According to ML-r²SCAN, quasi-harmonic to first order, F12Fr2Ga3K (space group R-3m) has an α_V/3 at 300 K (r2SCAN) of 22.4 ppm/K.